ML estimates for materials that may not exist (not simulated directly).

Calculations on As2 Ra1 Zn2 (I4/mmm) with ML-r²SCANh yield a ΔEf of -0.80 eV per atom.